Estimates, from a fitted model

In ThCo<sub>3</sub> (Pm-3m), ML-estimated formation enthalpy is -0.25 eV/at..